- hexagonal Fr2Y in P63/mmc: ML-DFT-HSE06 estimated band gap 0.00 eV
- tetragonal Zr3Pd4Bi4 in I-42m: ML-DFT-r2SCAN hole mass 0.57 m_e
- orthorhombic ordered Ba0.2Sr0.8S in Immm, Ti_S center: an ML model of the study of a defect (r2SCAN, against HSE06's band edges) (remark: further charges may be stable) defect's formation energy in mid-gap, under the growth that favours it 1.72 eV
- Hf impurity in Ag at T = 750 K: ML-DFT-r2SCAN free energy of segregation to grain boundaries -0.08 eV
- hexagonal WSe2 (tungsten diselenide) in P63/mmc, C_Se center: ML-r2SCAN+rVV10 with HSE06 band edges (remark: further charges may be stable) transition level above valence band (0/-1) 0.53 eV
- MgCuSn in P-6m2: ML-DFT-r2SCAN plasma frequency 6.29 eV
- tetragonal BaHBr (001) grown on tetragonal CuGaS2 (110), coincidence cell 2: ML-r2SCAN+rVV10 with HSE06 band edges valence offset (film less substrate) -0.69 eV
- Sn in Al at 900 K: ML-DFT-r2SCAN free energy of segregation to grain boundaries -0.64 eV